Formula  Space group  Method  E_vac − E_VBM [eV]
SrIn2Se4(211) surface  #97  ML-r2SCAN+rVV10  5.89